{"compound": "Co(0001) on TiO2(100) (rutile structure)", "method": "ML-r2SCAN+rVV10 with HSE06 band edges", "Schottky barrier to the conduction band [eV]": 0.37}
{"compound": "CoAlTeS", "space_group": "Cc", "method": "ML-r2SCAN+rVV10", "predicted energy gap [eV]": 0.50}
{"compound": "Suzuki-type Na6CdCl8", "system": "Fe_Cd center", "method": "ML-r2SCAN with HSE06 band edges", "remark": "further charges may be stable", "trap level Et − Ev (+1/0) [eV]": 2.13}
{"compound": "Y12Fe3Hg3Bi2Te6", "space_group": "P3m1", "method": "ML-r2SCAN+rVV10", "predicted energy gap [eV]": 0.00}
{"compound": "Cr3CoB2", "space_group": "Fmm2", "method": "ML-GGA-PBEsol", "K0 [GPa]": 322}
{"compound": "Cs3Hg2SnBi", "space_group": "P21/m", "method": "ML-r2SCANh", "predicted energy gap [eV]": 1.18}
{"compound": "Cmm2 V2MoO8(010) on R-3c lanthanum aluminate (10-11), lattice match 3", "method": "ML-r2SCAN+rVV10", "remark": "this method failed a lab check", "ideal work of separation [J/m²]": 1.82}
{"compound": "PdGa5 contact on silicon(111), with As segregation", "method": "ML-r2SCAN with HSE06 band edges", "remark": "this method failed a lab check", "Schottky barrier to the conduction band [eV]": 0.51}
{"compound": "Pnma strontium yttrium oxide (001)/P42/mnm tin dioxide (101), lattice match 2", "method": "ML-r2SCAN+rVV10 with HSE06 band edges", "valence band offset ΔEv (positive if lower in SnO2) [eV]": 0.65}
{"compound": "β-(AlxGa1−x)2O3 (x = 0.125)/β-Ga2O3 interface (substrate: β-Al0.75In0.25GaO3(001))", "method": "an ML model of a dielectric-dependent hybrid + SOC", "remark": "this method failed a lab check", "conduction band offset ΔEc (positive if lower in β-Al0.25Ga1.75O3) [eV]": -0.18}
{"compound": "Cmcm YGe(010) on Fm-3m potassium hexachloropalladate(IV) (100)", "method": "ML-r2SCAN+rVV10", "remark": "this method failed a lab check", "ideal work of separation [J/m²]": 1.46}
{"compound": "Pm-3m LaPd3(100) on P63/mmc praseodymium(0001)", "method": "ML-r2SCAN+rVV10", "remark": "this method failed a lab check", "ideal work of separation [J/m²]": 3.65}